Surrogate-model predictions for materials that may not exist (not simulated directly).

[ML-r2SCAN] Nb4Fe2C (Fd-3m) (remark: without LO-TO splitting): highest optical phonon frequency at Γ = 631 cm⁻¹